{"compound": "Ni4PdCu7", "space_group": "P-1", "method": "ML-DFT-HSE06", "predicted band gap [eV]": 0.00}
{"compound": "(CH3NH3)2MnI4", "space_group": "Cmce, #64", "method": "ML-HSE06+D3", "predicted band gap [eV]": 3.89}
{"compound": "In2TlCaI3Cl2", "space_group": "P21, #4", "method": "ML-DFT-HSE06", "predicted band gap [eV]": 2.99}
{"compound": "CoMnAs", "space_group": "P4/nmm, #129", "method": "ML-DFT-HSE06", "predicted band gap [eV]": 0.00}
{"compound": "W2Co2Cs2Fr2N7", "space_group": "C2, #5", "method": "ML-DFT-HSE06", "predicted band gap [eV]": 1.55}
{"compound": "In2Se5", "space_group": "C2, #5", "method": "ML-DFT-HSE06", "predicted band gap [eV]": 1.87}
{"compound": "VRhIn2Zn2O9", "space_group": "C2/m, #12", "method": "ML-DFT-HSE06", "predicted band gap [eV]": 2.29}
{"compound": "GaTi4Ge2AsO16", "space_group": "Pmma", "method": "ML-DFT-HSE06", "predicted band gap [eV]": 2.83}